MnCd4O8 (R-3m), (10-14) surface; ML-r²SCAN; adsorption energy E_ads of O at the r2SCAN level 2.5 eV
Ru2ZrIn (I4/mmm), (112) surface; ML-RPBE; ΔE_CO* (RPBE) -2.3 eV
Ti2O(PO4)2 (C2/m), (10-1) surface; an ML model of the study of adsorption in HSE06+D4 (starting from r2SCAN+rVV10's structures); ΔE_ads of H (HSE06-D4) 0.1 eV
nickel(II) selenate (NiSeO4) (P2_1/c), (1 1 -1)-oriented surface; ML-RPBE; ΔE_CH3* (RPBE) 0.8 eV
Co3Ir2Au6 (0001) surface (P-3m1); ML-RPBE; E_ad of H using RPBE 0.3 eV
Cr3Pd2 (0 0 1) surface (I4/mmm); ML-BEEF-vdW, on RPBE's structures; OOH adsorption energy (BEEF-vdW) 3.7 eV
RbBiIn2Br6 (0001) surface (R3); an ML model of the study of adsorption in HSE06+D4 (starting from r2SCAN+rVV10's structures); adsorption energy E_ads of CO calculated using HSE06 with the D4 dispersion correction -0.2 eV
Ga5GeAu3S7 (P1), (100) surface; ML-r²SCAN; adsorption energy E_ads of O at the r2SCAN level 1.0 eV
Ti2SnO6 (2 0 1) surface (P-42_1m); an ML model of the study of adsorption in HSE06+D4 (starting from r2SCAN's structures); ΔE_ads of H (HSE06-D4) -0.8 eV
La3SbN (P4/mbm), (201) surface; ML-RPBE; E_ad of C using RPBE 2.1 eV
Ca2SrPt18 (P4/mmm), (104) surface; ML-r²SCAN; adsorption energy E_ads of F at the r2SCAN level -0.8 eV
PtPdGa (0 1 2) surface (Pnma); ML-RPBE; ΔE_OH* (RPBE) 0.3 eV
MgCu3SiIr3 (11-20) surface (P-62m); an ML model of the study of adsorption in HSE06 (starting from r2SCAN's structures); ΔE_H* (HSE06) -1.0 eV
ZnNi4Ga (0 0 1) surface (P2_1/m); an ML model of the study of adsorption in HSE06 (starting from r2SCAN+rVV10's structures); E_ads of CO (HSE06) -1.8 eV
Ca5In2 (10-14) surface (R-3m); ML-RPBE; E_ad of N using RPBE -1.0 eV
BaAu2In (10-11) surface (R-3m); an ML model of the study of adsorption in HSE06+D4 (starting from r2SCAN's structures); adsorption energy E_ads of CO calculated using HSE06 with the D4 dispersion correction -0.8 eV
Re3Bi8W9O38 (1 0 0) surface (P-42_1m); ML-r²SCAN; r2SCAN E_ad(OOH) 2.6 eV
MoCrFe4 (1 1 1) surface (F-43m); an ML model of the study of adsorption in HSE06 (starting from r2SCAN's structures); E_ads of OH (HSE06) -1.3 eV
ScVB4 (10-12) surface (P6/mmm); ML-RPBE; E_ad of O using RPBE -2.0 eV
Fe2MnSi (0 0 1) surface (P4/mmm); an ML model of the study of adsorption in HSE06+D4 (starting from r2SCAN's structures); ΔE_ads of H (HSE06-D4) -0.7 eV
RhTaBe2 (2 1 1) surface (Fm-3m); ML-r²SCAN; r2SCAN E_ad(OOH) 1.7 eV
Sb2S (0001) surface (P-3m1); ML-BEEF-vdW, on RPBE's structures; BEEF-vdW hydrogen adsorption energy E_ads 0.7 eV
Mo2Hf2N3 (0 0 1) surface (C2/m); an ML model of the study of adsorption in HSE06+D4 (starting from r2SCAN's structures); adsorption energy E_ads of CO calculated using HSE06 with the D4 dispersion correction -2.3 eV
Ba4SrMg11Ag5 (0 0 1) surface (P1); an ML model of the study of adsorption in HSE06 (starting from r2SCAN's structures); ΔE_N* (HSE06) -0.9 eV
MgZr3Zn2 (1 0 1) surface (P4/mmm); ML-RPBE; E_ad of N using RPBE -2.5 eV
PbFeO3 (Pm-3m), (211) surface; ML-r²SCAN; r2SCAN E_ad(CO) -0.5 eV
NbRu7 (0001) surface (P-6m2); ML-r²SCAN; r2SCAN E_ad(OH) -1.0 eV
KNbO3 (Pm-3m), (211) surface; ML-RPBE; E_ad of N using RPBE 2.7 eV
lanthanum indium oxide (LaInO3) (R-3c), (10-14)-oriented surface; ML-RPBE; E_ad of H using RPBE -0.2 eV
Cr3Rh (1 0 0) surface (Pm-3n); ML-RPBE; ΔE_OH* (RPBE) -1.2 eV
CoRh5Sb6 (0 1 0) surface (P2_1/m); an ML model of the study of adsorption in HSE06+D4 (starting from r2SCAN's structures); ΔE_ads of Cl (HSE06-D4) -0.9 eV
Au2GeBi (0 0 1) surface (Pmmn); an ML model of the study of adsorption in HSE06+D4 (starting from r2SCAN's structures); ΔE_ads of H (HSE06-D4) 0.1 eV